RbPrSrSe<sub>3</sub> (space group Cmcm, No. 63) by ML-r2SCAN+rVV10 => bulk modulus 30.5 GPa
Ag(Mg) alloy at 400 K by ML-r²SCAN => free energy of segregation to grain boundaries -0.16 eV